These calculated values have been blurred a little, so none is exact

Formula	Symmetry	System	Theory	Remark	Result
wurtzite GaN	P63mc	Al_Ga-F_i pair	approximate HSE06	Al_Ga–F_i can rearrange into a lower defect; F_i can rearrange into a lower defect	association energy for Al_Ga(0) + F_i(-1) → Al_Ga–F_i(-1) 0.34 eV
HfO2	Pca21	vacant Hf site next to the Si-on-Hf substitution	approximate HSE06	the host may rearrange around Si_Hf–v_Hf(0); v_Hf(0) can rearrange into a lower defect; the host may rearrange around v_Hf(0); v_Hf can rearrange into a lower defect	binding energy (positive if they attract) (Si_Hf(0) + v_Hf(0) → Si_Hf–v_Hf(0)) 1.38 eV
alpha-Al2O3	-	nearest-neighbour pair of the Ga_Al substitutional defect and Hf at a site normally held by Al	approximate HSE06	-	transition level above valence band (+1/-1) 5.97 eV